Surrogate-model predictions for known or invented materials

1. β-In₀.₅Al₁.₅O₃/β-Ga₁.₇₅In₀.₂₅O₃ heterojunction (substrate: β-Al₀.₂₅In₀.₂₅Ga₁.₅O₃(001)): an ML model of a dielectric-dependent hybrid + SOC (remark: this method failed a lab check) CBO (β-In₀.₂₅Ga₁.₇₅O₃ − β-Al₁.₅In₀.₅O₃) -0.95 eV